# A fitted model's guesses for possibly hypothetical materials

monoclinic MnNbSe5 (P21/m), Nb–Se antisite pair, charge: 0 | ML-r2SCAN | swap energy ΔE_swap for two nearby atoms 3.03 eV
cubic NaDyCu6O8 (Pm-3), Cu–Dy antisite pair, charge: 0 | ML-r2SCAN | swap energy ΔE_swap for two nearby atoms 2.29 eV
monoclinic SrAg3Au9 (C2/m), Ag–Au antisite pair, charge: 0 | ML-r2SCAN | swap energy ΔE_swap for two nearby atoms -0.03 eV
orthorhombic Sr3In(BO3)3 (Cmcm), Sr–In antisite pair, charge: 0 | ML-r2SCAN | swap energy ΔE_swap for two nearby atoms 1.66 eV
cubic V3ZnN (Pm-3m), V–Zn antisite pair, charge: 0 | ML-r2SCAN | swap energy ΔE_swap for two nearby atoms 2.11 eV
monoclinic Ba4B2RuSbO12 (C2/m), Ru–Sb antisite pair, charge: 0 | ML-r2SCAN | swap energy ΔE_swap for two nearby atoms 0.10 eV
orthorhombic Fe3Te (Pmmn), Fe–Te antisite pair, charge: 0 | ML-r2SCAN | swap energy ΔE_swap for two nearby atoms 2.22 eV
TiV2O4 (Fd-3m), Ti and V on each other's sites, charge: 0 | ML-r2SCAN | swap energy ΔE_swap for two nearby atoms 0.96 eV
cubic Mn3Fe50Pd7N17 (Fm-3m), Pd–Fe antisite pair, charge: 0 | ML-r2SCAN | swap energy ΔE_swap for two nearby atoms 0.01 eV
GdOBr (P4/nmm), Br and O on each other's sites, charge: 0 | ML-r²SCAN+rVV10 | swap energy ΔE_swap for two nearby atoms 6.69 eV
tetragonal Ca4Sb2S (I4/mmm), Ca–Sb antisite pair, charge: 0 | ML-r²SCAN+rVV10 | swap energy ΔE_swap for two nearby atoms 6.42 eV
YSn2TaN4 (P-3m1), Ta and Sn on each other's sites, charge: 0 | ML-r2SCAN | swap energy ΔE_swap for two nearby atoms 3.16 eV
tetragonal Hf3PtO8 (I-42m), Hf–Pt antisite pair, charge: 0 | ML-r2SCAN | swap energy ΔE_swap for two nearby atoms 0.50 eV
Mo4GaC3 (P63/mmc), Ga and Mo on each other's sites, charge: 0 | ML-r2SCAN | swap energy ΔE_swap for two nearby atoms 3.08 eV
tetragonal AgZn2InSe4 (I-42m), Ag–Zn antisite pair, charge: 0 | ML-r2SCAN | swap energy ΔE_swap for two nearby atoms 0.23 eV
trigonal La4SiSb2Se (P-3m1), Sb–Si antisite pair, charge: 0 | ML-r²SCAN+rVV10 | swap energy ΔE_swap for two nearby atoms 0.03 eV
orthorhombic BeSiAs2 (Pna21), Be–Si antisite pair, charge: 0 | ML-r2SCAN | swap energy ΔE_swap for two nearby atoms 0.98 eV
cubic Y3PtC (Pm-3m), Pt–Y antisite pair, charge: 0 | ML-r2SCAN | swap energy ΔE_swap for two nearby atoms 4.54 eV
tetragonal Sr2ZrRuO6 (I4/m), Ru–Zr antisite pair, charge: 0 | ML-r2SCAN | swap energy ΔE_swap for two nearby atoms 0.58 eV
hexagonal TlAgO2 (P63/mmc), O–Tl antisite pair, charge: 0 | ML-r2SCAN | swap energy ΔE_swap for two nearby atoms 5.79 eV
Ag3Te4 (R-3m), Ag and Te on each other's sites, charge: 0 | ML-r²SCAN+rVV10 | swap energy ΔE_swap for two nearby atoms 1.04 eV
hexagonal K2Mo3As3 (P-6m2), As–Mo antisite pair, charge: 0 | ML-r²SCAN+rVV10 | swap energy ΔE_swap for two nearby atoms 5.38 eV
Ag3AsSe4 (I-42m), As and Ag on each other's sites, charge: 0 | ML-r2SCAN | swap energy ΔE_swap for two nearby atoms 1.38 eV
AuPmSmZn (P4mm), Pm and Sm on each other's sites, charge: 0 | ML-r2SCAN | swap energy ΔE_swap for two nearby atoms -0.04 eV